# Neural-network predictions for real and hypothetical materials

## YPO4 (I41/amd), Ni on Y's site
ML-r2SCAN with HSE06 band edges results
remark: further charges may be stable
E(0/−) - E_VBM: 1.42 eV

## CsDyS4 (P4/nbm), As on S's site
ML-HSE06 hybrid DFT results
remark: further charges may be stable; 4f levels left out
E(0/−) - E_VBM: 0.63 eV